1. 4H-SiC covered by a-Lu0.6Ga0.4O1.5: ML-r²SCAN with hybrid band edges (remark: a learned potential made the glass; this method failed a lab check) electron barrier -0.2 eV
2. tetragonal CaAl4SiN6 (P4/mbm), N_i center: ML-r²SCAN+rVV10 with HSE06 band edges (remark: further charges may be stable) transition level above valence band (+1/0) 1.3 eV
3. cubic Zn3Ni6Mn2 (Im-3m): ML-r2SCAN plasma frequency 4.6 eV
4. CaPr9Cu9Sb12P2 (P-1): ML-GW (G0W0 from HSE06) (remark: 4f levels left out) predicted band gap 0.3 eV
5. tetragonal Y2CoRuSi2 (P-4m2): ML-r2SCAN shear modulus 69 GPa
6. film of La4Rh3 on aluminum nitride (10-10): ML-r2SCAN interface energy 1.4 J/m²
7. film of hafnium monosilicide on gallium nitride (000-1): ML-r²SCAN with HSE06 band edges (remark: this method failed a lab check) electron barrier 0.5 eV
8. triclinic K2Na3Li3Ag4P4 (P-1), Mg_Na center: ML-r²SCAN with HSE06 band edges (remark: further charges may be stable) transition level above valence band (+1/0) 1.2 eV
9. hexagonal Yb3Y9Zn4Ir8 (P-6m2): ML-r2SCAN predicted band gap 0.0 eV
10. triclinic Se12H8FN3 (P-1): ML-r²SCAN+rVV10 electron effective mass 1.5 electron masses
11. SrBaI4 (P2/m), (30-2) surface: ML-r²SCAN+rVV10 surface energy 0.2 J/m²
12. triclinic Mn3TiO6 (P1): ML-r2SCAN bulk modulus 167 GPa